Surrogate-model predictions

Crystal, Functional, Remark, Work of separation W_sep [J/m²]
cubic YNiSb(110) with a cubic Au(111) overlayer, estimated r²SCAN+rVV10, this method failed a lab check: work of separation, 2.21
rhombohedral Ba3As2O8(0001) with a cubic Na(100) overlayer, estimated r²SCAN+rVV10, this method failed a lab check: work of separation, 0.51
tetragonal In(110) with a hexagonal NbN(10-10) overlayer, estimated r²SCAN+rVV10, -, 1.36
Au(001) on Nb-terminated aluminium diboride-type NbB2(0001), estimated r²SCAN+rVV10, "this method has passed no lab check, and failed one on pairs that react", 4.31
rhombohedral ZnPtF6(01-12) with a rhombohedral B6P(10-11) overlayer, estimated r²SCAN+rVV10, -, 2.2
Ir(001) on BN(110) (zinc blende structure), estimated r²SCAN+rVV10, this method failed its lab check, 2.48
rhombohedral MoB2(10-14) with a tetragonal TaRu(111) overlayer, estimated r²SCAN+rVV10, -, 4.24
P6/mmm BaAg5(0001) on P6/mmm LaCu2(0001), estimated r²SCAN+rVV10, -, 2.08
orthorhombic CaCl2(010) with a cubic Co(111) overlayer, estimated r²SCAN+rVV10, this method failed a lab check: work of separation, 0.71
RuAl(110) on V-terminated cubic perovskite-type SrVO3(001), estimated r²SCAN+rVV10, "this method has passed no lab check, and failed one on pairs that react", 1.92
cubic Na(100) with an orthorhombic CrB(010) overlayer, estimated r²SCAN+rVV10, -, 1.25
Pm-3m FeNi3(111) on P3121 AlPO4(0001), estimated r²SCAN+rVV10, this method failed a lab check: work of separation, 1.75
hexagonal MoTe2(0001) with a rhombohedral Ti5Al2C3(0001) overlayer, estimated r²SCAN+rVV10, this method failed a lab check: work of separation, 2.09
P2/c ZnWO4(010) on P-31m CdAs2O6(10-10), estimated r²SCAN+rVV10, -, 0.78
P42/mnm IrO2(100) on I4/mmm WSi2(001), estimated r²SCAN+rVV10, -, 3.7
P21/m TaSe3(001) on Cc Cu2GeSe3(010), estimated r²SCAN+rVV10, this method failed a lab check: work of separation, 0.33